These calculated values have been blurred a little, so none is exact.

For the metastable transition level above valence band (+1/0) for Sn_In–V_In in GaInO4Zn (No. 10, an ordered alloy) (remark: the host may rearrange around Sn_In–v_In(+1)), the approximate r²SCAN value is about -0.40 eV.
We report the approximate r²SCAN metastable transition level above valence band (0/-1) for Ga on Hf's site next to interstitial H in HfZrO4 (Pc, an ordered alloy) as about 4.79 eV.
Within the approximate HSE approximation, the metastable transition level above valence band (+3/+2) for Sn_Zn–Sn_Zn in OZn takes the value 1.53 eV.
For Al_Hf–N_O in polar orthorhombic HfO2 (No. 29), the approximate PBE0 metastable transition level above valence band (+2/+1) is about 2.09 eV.
System: a F_O center in hexagonal La2O3 (No. 164) (remark: a level of F_O(0) may be missing); functional: approximate HSE; metastable transition level above valence band (0/-1): about 5.39 eV.
With approximate r²SCAN, the metastable transition level above valence band (-1/-2) for B_Si–H_i in beta-N4Si3 is 2.1 eV.
In the case of Si_Hf–V_Hf in HfO4Si (No. 141), the metastable transition level above valence band (-2/-3) from approximate HSE is about 2.32 eV.
